ML estimates for possibly hypothetical materials:

formula; functional; valence offset (film less substrate) [eV]
ScAlN₂(100) [Pmc2₁] [wurtzite (11-20)] on a BaCu₂S₂(101) [Pnma] substrate; ML-r2SCAN+rVV10 with HSE06 band edges; -0.74
Fm-3m BaTe(100) on F-43m AlP(100); ML-r2SCAN+rVV10 with HSE06 band edges; 0.04
TiS₃(101̄) [P2₁/m] on a TiO₂(100) [P4₂/mnm] substrate; ML-r2SCAN+rVV10 with HSE06 band edges; 2.57
IrP₃(110) [Im3̄] on a LaScO₃(001) [Pnma] substrate; ML-r2SCAN+rVV10 with HSE06 band edges; 3.71
In₄Se₃(010) [Pnnm] on an InP(110) [F4̄3m] substrate; ML-r2SCAN+rVV10 with HSE06 band edges; 0.55
Rb₂S(110) [Fm3̄m] on an AlP(111)A [F4̄3m] substrate, fit 2; ML-r2SCAN+rVV10 with HSE06 band edges; -0.84
Fd-3m C(110) on R-3c Al2O3(0001); ML-r2SCAN+rVV10 with HSE06 band edges; 0.59
PtP₂(100) [Pa3̄] on an InPO₄(010) [Cmcm] substrate; ML-r2SCAN+rVV10 with HSE06 band edges; 2.15
AlInAs₂(100) [P4̄m2] [zincblende (110)] on a CsCuO(110) [Cmcm] substrate; ML-r2SCAN+rVV10 with HSE06 band edges; -0.66
I4/mmm Ba2HfS4(001) on F-43m ThNiSn(100); ML-r2SCAN+rVV10 with HSE06 band edges; -1.98
CdSe(110) [F4̄3m] on a Bi₂GeTe₄(0001) [R3̄m] substrate; ML-r2SCAN+rVV10 with HSE06 band edges; -0.67
Lu₂O₃(110) [Ia3̄] on a SnO₂(100) [P4₂/mnm] substrate; ML-r2SCAN+rVV10 with HSE06 band edges; 1.05
GaN(110) [F4̄3m] on a Li₂O(111) [Fm3̄m] substrate; ML-r2SCAN+rVV10 with HSE06 band edges; 0.84
SrTa₂O₆(100) [Pnma] on a Ca₂GeO₄(100) [Pnma] substrate; ML-r2SCAN+rVV10 with HSE06 band edges; -0.52
SnS(100) [Pnma] on a GeS(100) [Pnma] substrate; ML-r2SCAN+rVV10 with HSE06 band edges; 0.28
P4/nmm SrTiN2(001) on P-43m Cu3NbS4(100); ML-r2SCAN+rVV10 with HSE06 band edges; 1.61
Al₂O₃(100) [C2/m] on a Bi₂Al₄O₉(010) [Pbam] substrate; ML-r2SCAN+rVV10 with HSE06 band edges; -0.75
Sr₃BiN(110) [Pm3̄m] on a GaAs(110) [F4̄3m] substrate; ML-r2SCAN+rVV10 with HSE06 band edges; 1.13
P4/nbm BaAl2Te4(100) on R-3 Ba2BiSbO6(11-20); ML-r2SCAN+rVV10 with HSE06 band edges; 0.54
CaMg₂Sb₂(0001) [P3̄m1] on a SrMg₂Sb₂(101̄1) [P3̄m1] substrate, fit 2; ML-r2SCAN+rVV10 with HSE06 band edges; 0.25
InVO₄(011) [Cmcm] on a Cu₂CdSiTe₄(103) [I4̄2m] substrate; ML-r2SCAN+rVV10 with HSE06 band edges; -3.44
P61 In2Se3(10-10) on P-3m1 CaI2(0001); ML-r2SCAN+rVV10 with HSE06 band edges; 0.76
CuAlSe₂(110) [I4̄2d] on a LaSeF(101̄0) [P6₃/mmc] substrate; ML-r2SCAN+rVV10 with HSE06 band edges; 0.52
Immm Na2PtO2(001) on Fm-3m CrN(100); ML-r2SCAN+rVV10 with HSE06 band edges; -0.83
I4/mmm Ca4As2O(101) on F-43m CdSe(100); ML-r2SCAN+rVV10 with HSE06 band edges; 0.89
CdTe(110) [F4̄3m] on a KMgF₃(110) [Pm3̄m] substrate; ML-r2SCAN+rVV10 with HSE06 band edges; 5.12
Cs₂HgO₂(001) [I4/mmm] on a BiVO₄(010) [C2/c] substrate; ML-r2SCAN+rVV10 with HSE06 band edges; 2.41
InGaO₃(101̄0) [P6₃/mmc] on a CuGaS₂(110) [I4̄2d] substrate; ML-r2SCAN+rVV10 with HSE06 band edges; -2.05
Fm-3m Mg2Ge(110) on Immm LiC(011), fit 2; ML-r2SCAN+rVV10 with HSE06 band edges; 3.77
C(110) [Fd3̄m] on a RbYS₂(101̄4) [R3̄m] substrate; ML-r2SCAN+rVV10 with HSE06 band edges; 0.26
LaNbO₄(221̄) [C2/c] on a GaN(112̄0) [P6₃mc] substrate; ML-r2SCAN+rVV10 with HSE06 band edges; -1.43
CuBSe₂(101) [I4̄2d] on a CdTe(111)B [F4̄3m] substrate; ML-r2SCAN+rVV10 with HSE06 band edges; 0.24